Surrogate-model predictions for known or invented materials (not simulated directly)

compound, space group, method, RPBE adsorption energy of H [eV]
SrCu₆Al₆ (015), Immm, ML-RPBE, -0.33